# Predictions of a model fitted to DFT for possibly hypothetical materials (not first-principles results)

ML-r²SCAN run on tetragonal Y3ZnAl2 (P4/mmm, no. 123) finished: bulk modulus = 66 GPa
ML-r2SCAN+rVV10 run on orthorhombic GaSbSe (Pnna, no. 52), (001) facet finished: surface energy = 0.17 J/m2
ML-HSE06 run on Cs2RbInBiAs (Ima2), Li on In's site (remark: further charges may be stable) finished: transition level above valence band (0/-1) = 0.34 eV
ML-r²SCAN run on rhombohedral Th2Te3F2 (R3m, no. 160), at 300 K finished: isotopically pure lattice thermal conductivity = 3.6 W/(m K)
ML-r²SCAN run on non-crystalline Ge19S68Te13 (remark: a learned potential made the glass) finished: static dielectric constant = 7.6
ML-r²SCAN run on crystalline RhTa on an a-SiO2 substrate (remark: a learned potential made the glass; this method failed a lab check) finished: effective work function = 4.24 eV
ML-HSE06+SOC run on In0.375Ga0.625Sb/InP on GaSb(001) (remark: this method failed a lab check) finished: hole barrier from the first layer into the second = 0.94 eV
ML-r²SCAN run on monoclinic Ba2SrP2O6 (C2/m, no. 12) finished: hole mass = 1.45 m_e
ML-r²SCAN run on Hf2Pt3Ga (R-3m), (01-15) surface finished: work function = 4.26 eV
ML-r2SCAN+rVV10 run on rhombohedral NaLi2BiBr6 (R-3, no. 148) finished: energy of formation = -1.37 eV/atom
ML-r2SCAN+rVV10 with HSE06 band edges run on orthorhombic ThS2 (001)/orthorhombic Li2PdO2 (001) finished: valence offset (film less substrate) = 0.99 eV
ML-r²SCAN run on tetragonal Ti4WGa3 (I4/mmm, no. 139) finished: predicted band gap = 0.00 eV
ML-r²SCAN run on Au (Fm-3m), dilute Sn solute finished: heat of solution from its element = 0.10 eV
ML-r2SCAN+rVV10 with HSE06 band edges run on monoclinic TaSb2 (20-1)/orthorhombic FeAs2 (101) interface (remark: this method failed a lab check) finished: electron barrier = 0.70 eV
ML-r²SCAN run on Tc3Cu on an a-Al2O3 substrate (remark: a learned potential made the glass) finished: unrelaxed work of separation = 1.66 J/m²
ML-RPBE run on K3Au2Pb3 (P-62m), (11-21) surface finished: adsorption energy of C by RPBE = 4.37 eV